Rough figures, taken from calculations and perturbed at random

At the approximate HSE06 level, interstitial N in the -1 charge state in 4H-SiC shows a rate-limiting migration barrier (within the (0 0 1) plane) of 2.27 eV.